Machine-learning estimates (not calculations).

[ML-r2SCAN+rVV10] SrPo(100) covered by CrB(010) (remark: this method failed a lab check): work of separation = 1.36 J/m²
[ML-r2SCAN+rVV10] HgI2(001) covered by MgS(100) (remark: this method failed a lab check): work of separation = 0.23 J/m²
[ML-r2SCAN+rVV10] ScSe(100) covered by LiF(100) (remark: this method failed a lab check): work of separation = 0.37 J/m²
[ML-r2SCAN+rVV10] P4/mbm Mo3B2(100) on Pm-3m MgAg(100) (remark: this method failed a lab check): work of separation = 3.13 J/m²
[ML-r2SCAN+rVV10] MgWO4(110) covered by Ni2Si(101) (remark: this method failed a lab check): work of separation = 1.04 J/m²
[ML-r2SCAN+rVV10] I4/mmm Hf3Te2(001) on Pm-3m HoRh(110) (remark: this method failed a lab check): work of separation = 1.20 J/m²
[ML-r2SCAN+rVV10] LiTl(110) covered by NbGa3(101) (remark: this method failed a lab check): work of separation = 1.81 J/m²
[ML-r2SCAN+rVV10] Sb2TeSe2(0001) covered by Ru(10-10) (remark: this method failed a lab check): work of separation = 2.20 J/m²
[ML-r2SCAN+rVV10] WC(10-10) covered by RbCl(110) (remark: this method failed a lab check): work of separation = 0.32 J/m²
[ML-r2SCAN+rVV10] CdGeAs2(101) covered by LiNbO2(0001) (remark: this method failed a lab check): work of separation = 0.78 J/m²
[ML-r2SCAN+rVV10] CuInSe2(101) covered by TiAl3(112) (remark: this method failed a lab check): work of separation = 1.43 J/m²
[ML-r2SCAN+rVV10] GaAs(110) covered by Zr(10-11) (remark: this method failed a lab check): work of separation = 2.70 J/m²
[ML-r2SCAN+rVV10] ZnS(100) [Fm-3m] covered by Cu2SnTe3(010) (remark: this method failed a lab check): work of separation = 0.30 J/m²
[ML-r2SCAN+rVV10] IrGe(101) covered by Nb21S8(110) (remark: this method failed a lab check): work of separation = 4.28 J/m²
[ML-r2SCAN+rVV10] SnSb2Te4(0001) covered by PtSb(10-11) (remark: this method failed a lab check): work of separation = 0.87 J/m²
[ML-r2SCAN+rVV10] In4Sn3O12(001) covered by SiGe(110) (remark: this method failed a lab check): work of separation = 2.20 J/m²
[ML-r2SCAN+rVV10] PdCoO2(0001) covered by ScAl3(110), fit 4 (remark: this method failed a lab check): work of separation = 5.51 J/m²
[ML-r2SCAN+rVV10] PtSn(10-10) covered by ThSe(100) (remark: this method failed a lab check): work of separation = 1.62 J/m²
[ML-r2SCAN+rVV10] Fm-3m Co2FeGa(111) on P-6m2 WC(10-11), fit 2 (remark: this method failed a lab check): work of separation = 5.32 J/m²
[ML-r2SCAN+rVV10] ThGe(100) covered by CoGa3(100) (remark: this method failed a lab check): work of separation = 2.16 J/m²
[ML-r2SCAN+rVV10] SrO(100) covered by HoS(100) (remark: this method failed a lab check): work of separation = 0.66 J/m²
[ML-r2SCAN+rVV10] Cu2O(110) covered by hexagonal MoS2(0001), fit 2 (remark: this method failed a lab check): work of separation = 0.74 J/m²
[ML-r2SCAN+rVV10] CuAl(001) covered by Co2FeAl(100) (remark: this method failed a lab check): work of separation = 4.88 J/m²
[ML-r2SCAN+rVV10] GeS(100) covered by ThSe(100) (remark: this method failed a lab check): work of separation = 0.94 J/m²
[ML-r2SCAN+rVV10] Cu2MgSiSe4(010) covered by CuAlS2(110) (remark: this method failed a lab check): work of separation = 0.52 J/m²
[ML-r2SCAN+rVV10] P-3m1 SrMg2As2(10-11) on Immm Rb2PtS2(011), fit 2 (remark: this method failed a lab check): work of separation = 0.50 J/m²
[ML-r2SCAN+rVV10] Fm-3m PbSe(100) on F-43m YNiSb(110) (remark: this method failed a lab check): work of separation = 1.26 J/m²
[ML-r2SCAN+rVV10] HfSiO4(101) covered by Cs2PbCl6(111) (remark: this method failed a lab check): work of separation = 0.60 J/m²
[ML-r2SCAN+rVV10] F-43m InSb(110) on Pna21 ZnGeN2(010) (remark: this method failed a lab check): work of separation = 0.99 J/m²
[ML-r2SCAN+rVV10] Fm-3m Pd(111) on Pm-3n Nb3Sn(110) (remark: this method failed a lab check): work of separation = 5.39 J/m²
[ML-r2SCAN+rVV10] MgF2(110) covered by Lu2Sn2O7(110) (remark: this method failed a lab check): work of separation = 0.79 J/m²
[ML-r2SCAN+rVV10] CoF2(100) covered by Sr3BiN(110) (remark: this method failed a lab check): work of separation = 0.98 J/m²